Surrogate-model predictions

At the ML-r2SCAN level, migration of the As interstitial in zircon-type ZrSiO₄ (No. 141) (q = +3) shows a migration barrier of 1.26 eV.
At the ML-HSE06 level, N migration by the interstitial mechanism in SiO2 (P3221) (α-quartz, charge +1) shows a migration barrier of 1.7 eV.
At the surrogate r2SCAN level, Re migration by the vacancy mechanism in YOF (R-3m) (rhombohedral, on Y's site, paired with a vacancy of Y, charge -1) shows a migration barrier of 3.67 eV.
According to ML-r2SCAN, diffusion of the I_As-Vac_As complex in zinc blende GaAs (No. 216) (q = +3) has a migration barrier of 2.61 eV.
At the ML-estimated r2SCAN level, diffusion of the Ti_Al-Vac_Al complex in fcc Al (No. 225) shows a migration barrier of 1.58 eV.
At the surrogate r2SCAN level, diffusion of the Sr_Si-Vac_Si complex in fluorite-type NiSi₂ (No. 225) shows a migration barrier of 2.08 eV.
At the surrogate r2SCAN level, Pd migration by the interstitial mechanism in Si3N4 (P63/m) (β-phase, charge +1) shows a migration barrier of 0.18 eV.
According to ML-r2SCAN, Mn migration by the interstitial mechanism in InP (F-43m) (zinc-blende, charge +3) has a migration barrier of 1.18 eV.
According to ML-estimated HSE06, Ag migration by the interstitial mechanism in ZnTe (F-43m) (zinc-blende, charge +2) has a migration barrier of 0.41 eV.
At the ML-predicted HSE06 level, migration of the Pd interstitial in zinc blende ZnS (No. 216) (q = 0) shows a migration barrier of 0.62 eV.
At the estimated HSE06 level, migration of the Nb interstitial in rutile GeO₂ (No. 136) (q = +4) shows a migration barrier of 1.6 eV.
At the ML-r2SCAN level, diffusion of the O_Co-Vac_Co complex in hcp Co (No. 194) shows a migration barrier of 0.78 eV.